Values estimated by a neural network for possibly hypothetical materials

When Li3SbO4 (space group I-43m, no. 217) is calculated with ML-r2SCAN, the modulus of rigidity (G) is 67 GPa.

When MgCdSn2As4 (space group I-4) is calculated with ML-r²SCAN+rVV10, the effective hole mass is 0.4 m0.

We ran an ML model of a learned potential on amorphous Y60Si40 oxynitride with 9% N and found that its volumetric mass density is 4.3 g/cm3.

When Zr6CoZn5 (space group Immm, no. 71) is calculated with ML-r2SCAN, the Drude plasma frequency is 2.0 eV.

We ran an ML model of the study of a defect (r²SCAN+rVV10, against HSE06's band edges) on Co_Zn in ordered Mg0.5Zn0.5Te (space group I-42d, no. 122) (remark: further charges may be stable) and found that its defect formation energy at mid-gap under the most favorable growth conditions is 0.4 eV.

When GdCoO3 (010) (space group Pnma, no. 62) (from the bulk band edges) is calculated with ML-r²SCAN+U, the ionization potential (IP) is 6.2 eV.

We ran ML-r2SCAN on La2Au2Sn (space group Immm, no. 71) and found that its Drude plasma frequency is 3.6 eV.

We ran ML-r2SCAN on amorphous Al2O3-SiO2-Sc2O3 (molar ratio 40.9:48.5:10.6) (remark: a learned potential made the glass) and found that its estimated Eg (with band tails) is 4.3 eV.

We ran ML-RPBE on NaCa3P8 (01-12) (space group R-3m, no. 166) and found that its ΔE_ads(OH) at the RPBE level is -0.8 eV.

We ran ML-r2SCAN on the (100) surface of HgSP2O7 (space group C2/c) and found that its ionization potential (IP) is 7.8 eV.

We ran ML-r²SCAN+rVV10 on a ThSe (100) (Fm-3m)/BaSiO3 (001) (P2_12_12_1) junction (remark: this method failed a lab check) and found that its interface separation energy is 0.6 J/m^2.

When Ni_i in rankinite (Ca3Si2O7) is calculated with an ML model of the study of a defect (r²SCAN, against HSE06's band edges) (remark: further charges may be stable), the defect formation energy at mid-gap under the most favorable growth conditions is 2.4 eV.